# Properties predicted by machine learning

formula; space group; theory; onset of direct absorption at 10 per μm [eV]
Li2Dy2Ge2O9; Fd-3m, #227; ML-r2SCAN shifted to the HSE06 gap; 3.93